Predictions of a model fitted to DFT (not simulated directly):

Task: estimate the ML-r2SCAN with HSE06 band edges result for a silicon-on-silver antisite defect (SiAg) in Ag2BeSiSe4 [I-4, No. 82] (growth conditions most conducive to defect formation) (remark: further charges may be stable).
Answer: midgap formation energy 2.66 eV

Task: estimate the ML model of the study of a defect (r2SCAN, against HSE06's band edges, with one trapped carrier's self-interaction removed) result for Sn on Bi's site in YBiS3 [Fddd] (remark: further charges may be stable).
Answer: E_f(defect) at EF = (EV + EC)/2 for the most favorable chemical potentials 0.42 eV

Q: What does ML-r2SCAN with HSE06 band edges give for zirconium substituting for yttrium (ZrY) in X1-YSO (growth conditions most conducive to defect formation) (remark: further charges may be stable)?
A: The midgap formation energy is -0.36 eV.

Q: What does ML-r2SCAN with HSE06 band edges give for manganese substituting for copper (MnCu) in AgCuCdSiS4 [I-4, No. 82] (growth conditions most conducive to defect formation) (remark: further charges may be stable)?
A: The midgap formation energy is 0.38 eV.

Task: estimate the ML model of the study of a defect (r2SCAN, against HSE06's band edges) result for Sn on Ga's site in CuZn2GaTe4 [I-42m] (remark: further charges may be stable).
Answer: E_f(defect) at EF = (EV + EC)/2 for the most favorable chemical potentials 0.86 eV

Q: What does ML-r2SCAN with HSE06 band edges give for a phosphorus self-interstitial (P_{i}) in LaPO4 (lanthanum orthophosphate) [Pbcn, No. 60] (growth conditions most conducive to defect formation) (remark: further charges may be stable)?
A: The midgap formation energy is 4.32 eV.

Q: What does ML-r2SCAN with HSE06 band edges give for zinc substituting for copper (ZnCu) in stannite Cu2HgSnS4 (growth conditions most conducive to defect formation) (remark: further charges may be stable)?
A: The midgap formation energy is 0.16 eV.

Q: What does ML-r2SCAN with HSE06 band edges give for a manganese-on-tin antisite defect (MnSn) in MnSnO4 [Cm, No. 8] (growth conditions most conducive to defect formation) (remark: further charges may be stable)?
A: The midgap formation energy is -0.07 eV.

Task: estimate the ML-r2SCAN+rVV10 with HSE06 band edges result for fluorine substituting for selenium (FSe) in ordered Cd0.5Zn0.5Se [P-4m2, No. 115] (growth conditions most conducive to defect formation) (remark: further charges may be stable).
Answer: midgap formation energy 0.87 eV

Q: What does ML-r2SCAN with HSE06 band edges give for oxygen substituting for sulfur (OS) in SrB2S4 [P2_1/c, No. 14] (growth conditions most conducive to defect formation) (remark: further charges may be stable)?
A: The midgap formation energy is 0.81 eV.

Task: estimate the ML-r2SCAN+rVV10 with HSE06 band edges result for carbon substituting for selenium (CSe) in BeZnSe2 [Pmn2_1, No. 31] (growth conditions most conducive to defect formation) (remark: further charges may be stable).
Answer: midgap formation energy 2.66 eV

Task: estimate the ML-r2SCAN with HSE06 band edges result for antimony substituting for silicon (SbSi) in Na2Hf2Si7O19 [P-1, No. 2] (growth conditions most conducive to defect formation) (remark: further charges may be stable).
Answer: midgap formation energy 1.64 eV

Task: estimate the ML-r2SCAN with HSE06 band edges result for a vacant sodium site (VNa) in NaBNH5 (sodium amidoborane) [Pbca, No. 61] (growth conditions most conducive to defect formation) (remark: further charges may be stable).
Answer: midgap formation energy 1.16 eV

Task: estimate the ML-r2SCAN with HSE06 band edges result for magnesium substituting for gallium (MgGa) in Ga2O3 (gallium(III) oxide) [R-3c, No. 167] (growth conditions most conducive to defect formation) (remark: further charges may be stable).
Answer: midgap formation energy 0.85 eV

Q: What does ML-r2SCAN with HSE06 band edges give for a vacant niobium site (VNb) in AgNbO3 (silver niobium oxide) [P4mm, No. 99] (growth conditions most conducive to defect formation) (remark: further charges may be stable)?
A: The midgap formation energy is 2.76 eV.

Task: estimate the ML-r2SCAN with HSE06 band edges result for interstitial Zr in Ac2Zr2O7 [Fd-3m] (in the growth that favours it most) (remark: further charges may be stable).
Answer: midgap formation energy -1.50 eV

Task: estimate the ML-r2SCAN with HSE06 band edges result for aluminum substituting for magnesium (AlMg) in chalcopyrite magnesium germanium phosphide (growth conditions most conducive to defect formation) (remark: further charges may be stable).
Answer: midgap formation energy 0.39 eV

Q: What does an ML model of the study of a defect (r2SCAN, against HSE06's band edges, with one trapped carrier's self-interaction removed) give for magnesium substituting for zinc (MgZn) in ordered ZnSe0.875S0.125 [F-43m, No. 216] (remark: further charges may be stable)?
A: The E_f(defect) at EF = (EV + EC)/2 for the most favorable chemical potentials is 0.08 eV.

Q: What does an ML model of the study of a defect (r2SCAN, against HSE06's band edges) give for platinum substituting for gallium (PtGa) in ordered Ga0.875Al0.125P [F-43m, No. 216] (remark: further charges may be stable)?
A: The E_f(defect) at EF = (EV + EC)/2 for the most favorable chemical potentials is 2.42 eV.

Q: What does ML-r2SCAN with HSE06 band edges give for lanthanum substituting for strontium (LaSr) in SrCa(CO3)2 [Pmc2_1, No. 26] (growth conditions most conducive to defect formation) (remark: further charges may be stable)?
A: The midgap formation energy is 0.29 eV.

Task: estimate the ML-r2SCAN with HSE06 band edges result for Sm on Lu's site in KLuMg6S8 [Fm-3m] (in the growth that favours it most) (remark: further charges may be stable).
Answer: midgap formation energy 0.30 eV

Task: estimate the ML-r2SCAN with HSE06 band edges result for zirconium substituting for lanthanum (ZrLa) in SrLa2Al2O7 [I4/mmm, No. 139] (growth conditions most conducive to defect formation) (remark: further charges may be stable).
Answer: midgap formation energy -0.03 eV

Task: estimate the ML-r2SCAN with HSE06 band edges result for a zirconium-on-nickel antisite defect (ZrNi) in Zr2TiNi6O12 [P2/c, No. 13] (growth conditions most conducive to defect formation) (remark: further charges may be stable).
Answer: midgap formation energy 0.42 eV

Task: estimate the ML-r2SCAN+rVV10 with HSE06 band edges result for aluminum substituting for tin (AlSn) in BaZnSnS4 [Fdd2, No. 43] (growth conditions most conducive to defect formation) (remark: further charges may be stable).
Answer: midgap formation energy 0.19 eV

Task: estimate the ML-r2SCAN with HSE06 band edges result for nickel substituting for copper (NiCu) in CuSi2P3 [Cc, No. 9] (growth conditions most conducive to defect formation) (remark: further charges may be stable).
Answer: midgap formation energy 0.81 eV

Q: What does an ML model of the study of a defect (r2SCAN, against HSE06's band edges) give for a sulfur interstitial (S_{i}) in ordered Hf0.5Ti0.5O2 [P2_12_12, No. 18] (remark: further charges may be stable)?
A: The E_f(defect) at EF = (EV + EC)/2 for the most favorable chemical potentials is 2.15 eV.

Q: What does ML-r2SCAN+rVV10 with HSE06 band edges give for a vacant tellurium site (VTe) in Cu2MgSiTe4 [I-42m, No. 121] (growth conditions most conducive to defect formation) (remark: further charges may be stable)?
A: The midgap formation energy is 2.51 eV.

Q: What does an ML model of the study of a defect (r2SCAN+rVV10, against HSE06's band edges) give for a vacant tellurium site (VTe) in Li2MgSn2Te4 [R-3m, No. 166] (remark: further charges may be stable)?
A: The E_f(defect) at EF = (EV + EC)/2 for the most favorable chemical potentials is 1.82 eV.

Q: What does ML-r2SCAN with HSE06 band edges give for a gadolinium self-interstitial (Gd_{i}) in Ba3GdIrO6 [R-3c, No. 167] (growth conditions most conducive to defect formation) (remark: further charges may be stable)?
A: The midgap formation energy is 6.05 eV.

Task: estimate the ML model of the study of a defect (r2SCAN, against HSE06's band edges, with one trapped carrier's self-interaction removed) result for Ag on Mg's site in CaMgAlPN4 [Pc] (remark: further charges may be stable).
Answer: E_f(defect) at EF = (EV + EC)/2 for the most favorable chemical potentials 1.82 eV

Q: What does ML-r2SCAN with HSE06 band edges give for a vacant copper site (VCu) in AgCuSiSe3 [Cc, No. 9] (growth conditions most conducive to defect formation) (remark: further charges may be stable)?
A: The midgap formation energy is -0.02 eV.

Q: What does ML-r2SCAN with HSE06 band edges give for lanthanum substituting for calcium (LaCa) in double perovskite Ca2ScSbO6 (growth conditions most conducive to defect formation) (remark: further charges may be stable)?
A: The midgap formation energy is -0.35 eV.